Machine-learning estimates, not calculations

We ran surrogate HSE06 on the O_i defect with As at a site normally held by Hf as its nearest neighbour in monoclinic HfO2 (space group P21/c) (remark: shallow levels aren't counted) and found that its +1/-1 level below the conduction band minimum is 3.58 eV. We ran ML-estimated HSE06 on F at an interstitial site immediately neighbouring the Se-on-Si substitution in silicon and found that its binding energy (positive if they attract) (Se_Si(0) + F_i(+1) → Se_Si–F_i(+1)) is 1.49 eV. We ran ML-HSE06 on the Zn_Ge-Co_i pair in diamond-cubic Ge (space group Fd-3m) and found that its neutral complex dissociation energy is 1.52 eV. When the 1NN complex of one S atom in place of a host O atom with substitutional La on the Al site in α-Al2O3 is calculated with surrogate HSE06, the binding energy (attraction positive) for La_Al(+1) + S_O(+3) → La_Al–S_O(+4) is 1.87 eV. When a complex of the As_N substitutional defect and substitutional Fe on the Si site at nearest-neighbour separation in beta-Si3N4 (space group P63/m) is calculated with ML-estimated HSE06, the binding energy in the neutral charge state is 1.86 eV. We ran ML-HSE06 on the F_N-Y_Ga complex in wurtzite GaN (space group P63mc) (remark: shallow levels aren't counted) and found that its charge transition level (+2/0) below the conduction band minimum is 0.66 eV. We ran ML-HSE06 on S occupying one O site with substitutional F on the O site as its nearest neighbour in Cu2O (space group Pn-3m) and found that its binding energy when E_F lies at the valence band's top is 0.02 eV. When a nearest-neighbor pair of a Cl_O substitution and As substituting for In in bixbyite In2O3 (space group Ia-3) is calculated with ML-estimated HSE06, the E_B (neutral) is 0.52 eV. When the Si_C-F_i pair in diamond is calculated with ML-HSE06, the binding energy (positive if they attract) (Fermi level at the conduction band's bottom) is -0.22 eV. When Cl on C's site next to interstitial K in 4H-SiC is calculated with ML-predicted HSE06 (remark: shallow levels aren't counted), the +1/0 ionization level above the VBM is 2.27 eV. We ran surrogate HSE06 on one Re atom in place of a host Sr atom and the Ga-on-Ti substitution side by side in antiferrodistortive SrTiO3 and found that its neutral binding energy is 2.76 eV. When the Ag_In-F_P pair in zinc-blende InP is calculated with ML-predicted HSE06, the binding energy (positive if they attract) (between neutral defects) is 3.17 eV. When Sn migration by the vacancy mechanism in NiSi2 (space group Fm-3m) (fluorite-type, on Ni's site, paired with a vacancy of Ni) is calculated with estimated r2SCAN, the migration enthalpy is 3.59 eV. When Cr atom at an interstitial site carrying total charge +3 in SiGe (space group F-43m) (ordered zinc-blende) is calculated with ML-estimated HSE06, the migration enthalpy is 1.34 eV. When Mo on Be's site next to interstitial F in wurtzite BeO (space group P63mc) is calculated with estimated HSE06, the binding energy associated with Mo_Be(-2) + F_i(-1) → Mo_Be–F_i(-3) is 0.21 eV. We ran ML-HSE06 on Be at a site normally held by Al immediately neighbouring Sc substituting for Al in wurtzite AlN (remark: shallow levels aren't counted) and found that its thermodynamic charge transition level (0/-1) from the valence band is 1.04 eV. We ran surrogate HSE06 on a complex of Ga on the Hf site and substitutional La on the Zr sublattice in Hf0.5Zr0.5O2 in hafnia's polar orthorhombic form, with Hf and Zr in alternate (001) planes and found that its binding energy (positive if they attract) (Fermi level at the conduction band's bottom) is -0.14 eV. We ran estimated r2SCAN on the Sb_Rh-V_Rh pair in Rh (space group Fm-3m) (fcc) and found that its migration barrier is 1.75 eV. We ran estimated HSE06 on Nb on Ga's site next to a vacancy of Ga in crystalline InGaZnO4, with Ga and Zn ordered in rows and found that its binding energy (positive if they attract) (Nb_Ga(+2) + v_Ga(0) → Nb_Ga–v_Ga(+2)) is 0.82 eV. We ran ML-HSE06 on As on O's site next to Nb on Si's site in orthorhombic Si2N2O (remark: shallow levels aren't counted) and found that its -1/-2 level relative to the VBM is 5.24 eV. When Ge_Ca–V_Ca pair with charge 0 in fluorite CaF2 is calculated with ML-estimated HSE06, the long-range migration barrier is 1.91 eV. When Fe migration by the interstitial mechanism in ZrO2 (space group P21/c) (monoclinic, charge +1) is calculated with ML-estimated r2SCAN, the activation energy for migration is 2.72 eV. When the Sn-on-Ga substitution and Y at a site normally held by Ga on neighbouring sites in beta-Ga2O3 (space group C2/m) is calculated with ML-HSE06, the fixed-charge binding energy for Sn_Ga(+1) + Y_Ga(0) → Sn_Ga–Y_Ga(+1) is -0.03 eV. When the nearest-neighbour configuration of Nb on the Sn sublattice and substitutional Li on the Sn site in tetragonal rutile SnO2 is calculated with surrogate HSE06, the binding energy (attraction positive) for Li_Sn(-2) + Nb_Sn(+1) → Li_Sn–Nb_Sn(-1) is 1.68 eV. We ran estimated HSE06 on the 1NN complex of substitutional Ta on the Ga site with H at an interstitial site in zinc-blende GaP (space group F-43m) (remark: shallow levels aren't counted) and found that its CBM-referenced depth of ε(0/-1) is 0.45 eV. We ran surrogate HSE06 on N at an interstitial site in the first coordination shell of Na on the Sc sublattice in bixbyite Sc2O3 and found that its binding energy (Fermi level at mid-gap) is 0.77 eV. When mobile interstitial H in the +1 charge state in MoS2 (space group P63/mmc) (bulk 2H) is calculated with ML-estimated HSE06, the migration enthalpy is 0.63 eV. When Pt interstitial [+2] in BN (space group F-43m) (zinc-blende) is calculated with surrogate HSE06, the migration barrier is 2.52 eV. We ran ML-estimated HSE06 on Fe on Si's site next to Sr on Si's site in low quartz (SiO2) and found that its E_B (neutral) is 1.62 eV. When Cl substituting O and migrating via a O vacancy with charge +1 in rock-salt MgO is calculated with surrogate HSE06, the long-range migration barrier is 4.83 eV. When Pt atom at an interstitial site, q = +2 in wurtzite ZnO is calculated with estimated r2SCAN, the diffusion barrier is 1.31 eV. We ran estimated HSE06 on a single Zn atom replacing Ce in the first coordination shell of Al on the Ce sublattice in ceria (CeO2) (space group Fm-3m) and found that its stabilization energy of the pair in Al_Ce(+1) + Zn_Ce(+1) → Al_Ce–Zn_Ce(+2) is 1.06 eV.